Machine-learning estimates, not calculations

Q: What does estimated r2SCAN+rVV10 give for the ScNi2(110)/IrO2(110) interface?
A: The work of separation is 4.44 J/m².

Task: estimate the estimated r2SCAN+rVV10 result for the HfMo2(100)/AlB2(0001) interface.
Answer: work of separation 5 J/m²

Q: What does estimated r2SCAN+rVV10 give for the TiB2(0001)/tetragonal GeO2(101) interface (remark: this method failed a lab check: work of separation)?
A: The work of separation is 5.58 J/m².

Task: estimate the estimated r2SCAN+rVV10 result for the Bi2Ru2O7(110)/YPd3(110) interface.
Answer: work of separation 3.28 J/m²

Q: What does estimated r2SCAN+rVV10 give for the ZrTe(10-11)/AsS2(100) interface (remark: this method failed a lab check: work of separation)?
A: The work of separation is 2.34 J/m².

Task: estimate the estimated r2SCAN+rVV10 result for the Ir3Si(001)/Nb3Pt(110) interface.
Answer: work of separation 5.8 J/m²

Q: What does estimated r2SCAN+rVV10 give for the Na4OI2(001)/Ba3In2O6(001) interface?
A: The work of separation is 0.28 J/m².

Q: What does estimated r2SCAN+rVV10 give for a film of La(001) on NaTaO3(010) (remark: this method failed a lab check: a work of adhesion's change between two substrates)?
A: The work of separation is 1.17 J/m².

Task: estimate the estimated r2SCAN+rVV10 result for Pm-3m VRh3(100) on P63/mmc ZrNi3(10-10).
Answer: work of separation 5.14 J/m²

Task: estimate the estimated r2SCAN+rVV10 result for a film of Sr(001) on Ti5Si3(10−10) (remark: this method has passed no lab check, and failed one on pairs that react).
Answer: work of separation 1.74 J/m²

Q: What does estimated r2SCAN+rVV10 give for a film of Cu(111) on Al-terminated Ti2AlC(0001) (remark: this method has passed no lab check, and failed one on pairs that react)?
A: The work of separation is 3.21 J/m².

Q: What does estimated r2SCAN+rVV10 give for a film of Pb(001) on BiOCl(001) (remark: this method failed a lab check: a work of adhesion's change between two substrates)?
A: The work of separation is 0.33 J/m².

Task: estimate the estimated r2SCAN+rVV10 result for I-42d SiO2(100) on P4/nmm LiOH(001).
Answer: work of separation 0.37 J/m²

Task: estimate the estimated r2SCAN+rVV10 result for P21/m MoTe2(001) on Pbcn V2C(110).
Answer: work of separation 2.09 J/m²

Q: What does estimated r2SCAN+rVV10 give for Pm-3n Nb3Au(100) on Fm-3m Pt(100)?
A: The work of separation is 5.87 J/m².

Task: estimate the estimated r2SCAN+rVV10 result for the TaO2(100)/MgWO4(110) interface (remark: this method failed a lab check: work of separation).
Answer: work of separation 1.47 J/m²

Q: What does estimated r2SCAN+rVV10 give for Pm-3m TbMg(110) on R-3m NaInS2(10-14) (remark: this method failed a lab check: work of separation)?
A: The work of separation is 1.63 J/m².

Task: estimate the estimated r2SCAN+rVV10 result for the RuB2(001)/CaGa4O7(100) interface (remark: this method failed a lab check: work of separation).
Answer: work of separation 2.57 J/m²

Task: estimate the estimated r2SCAN+rVV10 result for the SrHg(100)/Nb3Te4(10-10) interface.
Answer: work of separation 1.27 J/m²

Q: What does estimated r2SCAN+rVV10 give for the BaCO3(001)/ilmenite-type CaSnO3(01-12) interface?
A: The work of separation is 1.01 J/m².

Task: estimate the estimated r2SCAN+rVV10 result for Ta(110) on PbO(001) (litharge structure) (remark: this method failed a lab check: a work of adhesion's change between two substrates).
Answer: work of separation 0.81 J/m²

Task: estimate the estimated r2SCAN+rVV10 result for the PtGe(001)/Ni3Sn4(100) interface.
Answer: work of separation 2.5 J/m²

Task: estimate the estimated r2SCAN+rVV10 result for the BaMg2Sb2(10-11)/FeSe2(010) interface.
Answer: work of separation 0.6 J/m²

Q: What does estimated r2SCAN+rVV10 give for the ZrH2(101)/CuAl2(110) interface?
A: The work of separation is 2.04 J/m².